Output of a DFT surrogate

KBa7Sc4As4O24 in P-1 by ML-r2SCAN meta-GGA => formation energy -2.75 eV/atom
TmTaC2 in R-3m by ML-r2SCAN meta-GGA => formation energy -0.75 eV/atom
neodymium hydride oxide (NdHO) in P4/nmm, no. 129 by ML-r2SCAN meta-GGA => formation energy -2.33 eV/atom
Cr₂Te₆Y₃ in C2/m, no. 12 by ML-r2SCAN meta-GGA => formation energy -1.18 eV/atom